{"formula": "InxGa1−xAs (x = 0.5625)/AlAs1−xSbx (x = 0.5) heterojunction, coherently strained to (110)-oriented InP", "xc": "ML-HSE06 + spin-orbit coupling", "remark": "this method failed a lab check", "electron barrier from the first layer into the second [eV]": 0.9}
{"formula": "InAs/In0.0625Al0.5625Ga0.375Sb on GaSb(001)", "xc": "ML-HSE06 + spin-orbit coupling", "remark": "this method failed a lab check", "electron barrier from the first layer into the second [eV]": 1.4}
{"formula": "Si0.28125Ge0.71875/Si0.96875Sn0.03125 on Si0.75Ge0.25(110)", "xc": "ML-HSE06 + spin-orbit coupling", "remark": "this method failed a lab check", "electron barrier from the first layer into the second [eV]": -0.2}
{"formula": "ZnTe/Al0.8125Ga0.1875Sb on AlSb(110)", "xc": "ML-HSE06 + spin-orbit coupling", "remark": "this method failed a lab check", "electron barrier from the first layer into the second [eV]": 0.0}
{"formula": "Hg0.25Zn0.5625Cd0.1875Se0.4375Te0.5625/In0.25Al0.75Sb on InP(001)", "xc": "ML-HSE06 + spin-orbit coupling", "remark": "this method failed a lab check", "electron barrier from the first layer into the second [eV]": 0.6}
{"formula": "InAs0.1875P0.8125/Al0.5Ga0.5As0.5625Sb0.4375 on In0.0625Al0.9375Sb(001)", "xc": "ML-HSE06 + spin-orbit coupling", "remark": "this method failed a lab check", "electron barrier from the first layer into the second [eV]": 0.5}
{"formula": "GaAs/AlxGa1−xAs (x = 0.0625) heterojunction, coherently strained to (001)-oriented GaP", "xc": "ML-HSE06 + spin-orbit coupling", "remark": "this method failed a lab check", "electron barrier from the first layer into the second [eV]": 0.0}
{"formula": "InxAl1−xAs (x = 0.4375)/In0.625Al0.375As0.5625Sb0.4375 heterojunction, coherently strained to (110)-oriented Al0.6875Ga0.3125Sb", "xc": "ML-HSE06 + spin-orbit coupling", "remark": "this method failed a lab check", "electron barrier from the first layer into the second [eV]": 0.2}
{"formula": "In0.0625Al0.625Ga0.3125N/AlN heterojunction, coherently strained to (0001)-oriented GaN", "xc": "ML-HSE06 + spin-orbit coupling", "remark": "this method failed a lab check", "electron barrier from the first layer into the second [eV]": 0.9}
{"formula": "AlAs1−xSbx (x = 0.75)/In0.4375Al0.5625As0.25Sb0.75 heterojunction, coherently strained to (001)-oriented InAs", "xc": "ML-HSE06 + spin-orbit coupling", "remark": "this method failed a lab check", "electron barrier from the first layer into the second [eV]": -0.1}
{"formula": "In0.125Ga0.875As0.125Sb0.875/Al0.5Ga0.5As0.5Sb0.5 heterojunction, coherently strained to (001)-oriented InAs", "xc": "ML-HSE06 + spin-orbit coupling", "remark": "this method failed a lab check", "electron barrier from the first layer into the second [eV]": 0.3}
{"formula": "Zn0.4375Mg0.5625S0.6875Te0.3125/ZnSe heterojunction, coherently strained to (110)-oriented GaAs", "xc": "ML-HSE06 + spin-orbit coupling", "remark": "this method failed a lab check", "electron barrier from the first layer into the second [eV]": -0.3}